Machine-learning estimates, not calculations

ML-HSE06 gives Lu on Hf's site next to N on O's site in monoclinic HfO2 in P21/c an energy released by the reaction Lu_Hf(-1) + N_O(+5) → Lu_Hf–N_O(+4) of 1.4 eV.
ML-predicted HSE06 gives one O atom in an interstitial position and Be on the C sublattice on neighbouring sites in 4H-SiC a reaction energy gain for Be_C(+1) + O_i(+1) → Be_C–O_i(+2) of 3.11 eV.